Compound  Method  Remark  Static dielectric constant
a-In19Ge20As20Te41 (at.%)  ML-r2SCAN  a learned potential made the glass  24.3
amorphous Hf65Zr18Si17 oxynitride with 55% N  ML-r2SCAN  a learned potential made the glass  22.9
a-Ta0.63Al0.14Zr0.12Hf0.11O1.864N0.254  ML-r2SCAN  a learned potential made the glass  19.3
a-(HfO2)0.5(SiO2)0.413(La2O3)0.087  ML-r2SCAN  a learned potential made the glass  12.9
a-(HfO2)0.815(Ta2O5)0.087(SiO2)0.098  ML-r2SCAN  a learned potential made the glass  17.2
a-(SnO2)0.663(SiO2)0.245(ZnO)0.071(In2O3)0.02  ML-r2SCAN  a learned potential made the glass  11.8
a-Y0.56Hf0.44O1.338N0.255  ML-r2SCAN  a learned potential made the glass  20.2
a-Si0.94Sr0.06O1.293N0.431  ML-r2SCAN  a learned potential made the glass  5.57
a-(Ta2O5)0.84(Y2O3)0.16  ML-r2SCAN  a learned potential made the glass  18.7
a-(Al2O3)0.942(HfO2)0.058  ML-r2SCAN  a learned potential made the glass  8.9
a-Sb45Te37S18 (at.%)  ML-r2SCAN  a learned potential made the glass  39.7
a-(PbO)0.6(Nb2O5)0.25(TiO2)0.15  ML-r2SCAN  a learned potential made the glass  24.2